These calculated values have been blurred a little, so none is exact.

Here the (0/+) level's depth below the conduction band minimum for a pair made of a S atom occupying a N lattice site and a missing Ga atom in hexagonal GaN (remark: S_N–v_Ga can rearrange into a lower defect) is given by approximate HSE06 hybrid DFT as about 2.08 eV.
Density functional theory with approximate HSE06 hybrid DFT puts the impurity energy at the interface relative to the Si interior for S in place of Ge or Si at the interface of Si0.5Ge0.5 on Si(001) (1.69×10¹⁴ per cm²) (remark: the alloy is an ordered stand-in) at about 0.00 eV.
Result for a Σ17(410) grain boundary in W with F in hole 2 and S in hole 3 and O for its roomy atom, approximate r2SCAN meta-GGA level, grain boundary segregation energy per defect: -3.13 eV.
Our approximate r2SCAN meta-GGA estimate of the metastable (2-/-) level relative to the valence band maximum for B on Si's site next to a vacancy of O in HfSiO4 (I41/amd) is about 6.01 eV.
In the approximate HSE06 hybrid DFT description of substitutional C on Ge or Si sites at the Si₀.₅Ge₀.₅/Si(001) interface (sheet concentration of 1.69×10¹⁴ atoms/cm²) (remark: the alloy is an ordered stand-in), the impurity energy at the interface relative to the Si interior is 0.0 eV.
Density functional theory with approximate HSE06 hybrid DFT puts the ΔE_m for 3D migration for N interstitial migration in zinc-blende BAs (charge state +1) at 1.9 eV.
At the approximate r²SCAN+rVV10 with HSE06 band edges level, the CBO (phosphorene relative to PbBi₂Te₄) for a bilayer with phosphorene on top of PbBi₂Te₄ is 1.76 eV.
Applied to substitutional Se on the N site at the AlN/GaN(0001) interface (sheet concentration of 2.85×10¹⁴ atoms/cm²), approximate r2SCAN meta-GGA gives the impurity transfer energy from bulk GaN to bulk AlN as 0.95 eV.
Entry for a LaAsTe(001)/orthorhombic BaTiO₃(100) stack: approximate r²SCAN+rVV10 with HSE06 band edges VBO (LaAsTe relative to BaTiO₃) = about 3.4 eV.
